Surrogate-model predictions

{"compound": "wurtzite aluminum nitride", "system": "Li–Cd defect pair (Li_{Al}–Cd_{Al})", "method": "estimated HSE06 hybrid DFT", "binding energy (positive if they attract) (Cd_Al(0) + Li_Al(+1) → Cd_Al–Li_Al(+1)) [eV]": 0.44}
{"compound": "wurtzite gallium nitride", "space_group": "P6_3mc", "system": "Li–C defect pair (Li_{i}–C_{i})", "method": "ML-predicted HSE06 hybrid DFT", "binding energy (positive if they attract) (between neutral defects) [eV]": 1.49}
{"compound": "4H-silicon carbide", "space_group": "P6_3mc", "system": "Mg–B defect pair (Mg_{Si}–B_{Si})", "method": "ML-HSE06 hybrid DFT", "remark": "shallow levels aren't counted", "transition level above valence band (-1/-2) [eV]": 1.2}
{"compound": "alpha-germanium", "system": "N–Bi defect pair (N_{i}–Bi_{Ge})", "method": "surrogate HSE06 hybrid DFT", "binding energy (positive if they attract) (Fermi level at mid-gap) [eV]": 0.58}